Properties predicted by machine learning (not simulated directly).

| crystal | functional | grain boundary segregation free energy [eV] |
|---|---|---|
| Ag alloyed with Li (T = 600 K) | ML-DFT-r2SCAN | -0.09 |
| Ru alloyed with Ca (T = 800 K) | ML-DFT-r2SCAN | -1.12 |
| Cu alloyed with I (T = 400 K) | ML-DFT-r2SCAN | -1.32 |
| F in Rh at 800 K | ML-DFT-r2SCAN | -1.35 |
| Au alloyed with Ti (T = 450 K) | ML-DFT-r2SCAN | -0.14 |
| Ni alloyed with S (T = 500 K) | ML-DFT-r2SCAN | -1.26 |
| Al alloyed with Pd (T = 400 K) | ML-DFT-r2SCAN | -0.40 |
| Pd alloyed with Zn (T = 600 K) | ML-DFT-r2SCAN | -0.11 |